In place of calculations or measurements, all entries below give a machine-learned model's estimate of what the named method would yield. Some random noise has been added.

The ML-r2SCAN data give the segregation energy (final minus initial energy as the dopant leaves the semiconductor interior for the best interface site) for a substitutional S atom sitting between the Al film and the Si(111) surface (remark: an idealized interface) as -1.65 eV.
Note that the ML-r2SCAN best-site segregation energy (interface minus semiconductor interior) for substitutional P at the Sn/Si(110) interface (remark: an idealized interface) is -0.84 eV.
If ML-r2SCAN is used for a single Cl interstitial at the interface of Ge(001) with an overlayer of Er3Si5 (remark: an idealized interface), the resulting interfacial dopant segregation energy is -3.8 eV.
The table lists the ML-r2SCAN segregation energy per dopant atom for an interstitial Mo atom at the interface of ScCo on Si(110) (remark: an idealized interface) as about -2.3 eV.
